Approximate values from a learned model (not simulated directly):

[ML-r²SCAN+rVV10] PaNaRb2Se4 [P2/m]: electron band mass = 9.1 m_e
[ML-r²SCAN+rVV10] NaHCl2 [Cm]: electron band mass = 0.46 m_e
[ML-r2SCAN] BaNd2O4 [I23]: electron band mass = 0.69 m_e
[ML-r2SCAN] Zn4TeSe2S [I-42m]: electron band mass = 0.149 m_e
[ML-r2SCAN] Al2Zn3O6 [C2/m]: electron band mass = 0.35 m_e
[ML-r2SCAN] Na2Rb6Pb3P12O40 [P-1]: electron band mass = 2.66 m_e
[ML-r²SCAN+rVV10] C3H7CdNO6 [Pna21]: electron band mass = 4.9 m_e
[ML-r²SCAN+U] Cs2Sb3O10 [C2/m]: electron band mass = 8.1 m_e
[ML-r²SCAN+rVV10] TlAgSr2Br6 [R3]: electron band mass = 0.71 m_e
[ML-r²SCAN+rVV10] RbBaCuCl4 [P21/m]: electron band mass = 0.48 m_e
[ML-r²SCAN+rVV10, without spin-orbit coupling, over all directions] Ge5As4P25 [C2]: electron band mass = 1.09 m_e
[ML-r²SCAN+rVV10] PuPb2RbCl8 [Pmmm]: electron band mass = 20.8 m_e
[ML-r²SCAN+rVV10] PdIn2Ba7Se9 [Cm]: electron band mass = 2.18 m_e
[ML-r²SCAN+rVV10] AgNa2AsS4 [I-4]: electron band mass = 1.01 m_e
[ML-r2SCAN] K2SH2Ba [Pm]: electron band mass = 0.80 m_e
[ML-r²SCAN+U] Co3Si4O10Cl2 [P-1]: electron band mass = 38 m_e
[ML-r2SCAN] BePa4MgO12 [P-3m1]: electron band mass = 10.7 m_e
[ML-r2SCAN] Na3BiS3 [P21/c]: electron band mass = 1.19 m_e
[ML-r2SCAN] Na2AsH [I4mm]: electron band mass = 0.235 m_e
[ML-r2SCAN] ZrAuNa2F8 [I-4]: electron band mass = 19.1 m_e
[ML-r²SCAN+U] Mn3V2O8 [P4332]: electron band mass = 8.7 m_e
[ML-r²SCAN+rVV10] CdCuCs2Br6 [I4/mmm]: electron band mass = 2.55 m_e
[ML-r2SCAN] Ca2Tl2O5 [Cmc21]: electron band mass = 0.36 m_e
[ML-r2SCAN] BaRb4P6O18 [P31c]: electron band mass = 0.54 m_e
[ML-r2SCAN] Ba3Ac3Ga3SiTe14 [P21/m]: electron band mass = 0.55 m_e
[ML-r²SCAN+U] NiCs2SiO4 [Pc]: electron band mass = 22.9 m_e
[ML-r²SCAN+rVV10] tellurium disulfide (TeS2) [P2]: electron band mass = 0.57 m_e
[ML-r²SCAN+rVV10] MnGa2TeSe3 [P1]: electron band mass = 0.84 m_e
[ML-r²SCAN+rVV10] C2H6SeSCl2 [P21]: electron band mass = 2.42 m_e
[ML-r2SCAN] TaNdRa2O6 [Fm-3m]: electron band mass = 0.62 m_e
[ML-r²SCAN+rVV10] Sn(SO4)F2 [P21/c]: electron band mass = 0.65 m_e
[ML-r²SCAN+rVV10] Ba2BeBiP [P21/m]: electron band mass = 0.60 m_e